Machine-learning estimates, not calculations

ZnO, vacancy-As pair (VO–AsO) | estimated HSE06 | binding energy (energy cost of separating the pair) for (As_{O}-V_{O}) (q = +2) from As_{O} (q = 0) + V_{O} (q = +2) 0.6 eV